Surrogate-model predictions

a rhombohedral SmSI(0001)/cubic CuCl(100) junction was studied in ML-predicted r²SCAN+rVV10, where its work per unit area to separate the interface into two free surfaces equals 0.25 J/m^2.